compound & method & remark & φBn [eV] \\
\hline
In2AsP (001) covered by Ni3B & ML-r²SCAN with HSE06 band edges & this method failed a lab check & 0.05 \\
AlP (001) covered by Ti2Ga & ML-r²SCAN with HSE06 band edges & this method failed a lab check & 0.50 \\
4H-SiC (000-1) covered by MgAg & ML-r²SCAN with HSE06 band edges & this method failed a lab check & 2.23 \\
4H-SiC (000-1) covered by PdCu & ML-r²SCAN with HSE06 band edges & this method failed a lab check & 1.24 \\
ScSi on H-terminated diamond(110) & ML-r²SCAN with HSE06 band edges & this method failed a lab check & 4.62 \\
Si (111) covered by Mo2S3, with interfacial Ga & ML-r²SCAN with HSE06 band edges & this method failed a lab check & 0.47 \\
AlGaSb2 (110) covered by NbPt2 & ML-r²SCAN with HSE06 band edges & this method failed a lab check & 0.47 \\
InGaP2 (001) covered by Ti2Ga & ML-r²SCAN with HSE06 band edges & this method failed a lab check & 0.74 \\
ZnSe (110) covered by ScPd & ML-r²SCAN with HSE06 band edges & this method failed a lab check & 0.53 \\
SiGe (110) covered by YSe & ML-r²SCAN with HSE06 band edges & this method failed a lab check & 0.93 \\
Sc5Sn3 on Si(110), with segregated La & ML-r²SCAN with HSE06 band edges & this method failed a lab check & 0.28 \\
PtSb on α-Ga2O3(0001) & ML-r²SCAN with HSE06 band edges & this method failed a lab check & 1.93 \\
Si (110) covered by PdSn4, with interfacial Hf & ML-r²SCAN with HSE06 band edges & this method failed a lab check & 0.51 \\
ZnO (000-1) covered by FeAl & ML-r²SCAN with HSE06 band edges & this method failed a lab check & -0.17 \\
Pt2Ga3 on GaN(10-10) & ML-r²SCAN with HSE06 band edges & this method failed a lab check & 1.17 \\
MoPt2Si3 on 6H-SiC(0001) & ML-r²SCAN with HSE06 band edges & this method failed a lab check & 1.42 \\
H-terminated diamond (111) covered by ScCu & ML-r²SCAN with HSE06 band edges & this method failed a lab check & 4.20 \\
CuAl on InAs(001) & ML-r²SCAN with HSE06 band edges & this method failed a lab check & -0.48 \\
GaN (000-1) covered by Co2Si & ML-r²SCAN with HSE06 band edges & this method failed a lab check & 0.90 \\
Si (111) covered by ZrBi, with interfacial O & ML-r²SCAN with HSE06 band edges & this method failed a lab check & 0.31 \\
AlGaN2 (0001) covered by RhPb & ML-r²SCAN with HSE06 band edges & this method failed a lab check & 1.27 \\
4H-SiC (000-1) covered by Zr5Si3 & ML-r²SCAN with HSE06 band edges & this method failed a lab check & 1.17 \\
InAs (001) covered by BaGe & ML-r²SCAN with HSE06 band edges & this method failed a lab check & -0.66 \\
MgAu on diamond(111) & ML-r²SCAN with HSE06 band edges & this method failed a lab check & 4.25 \\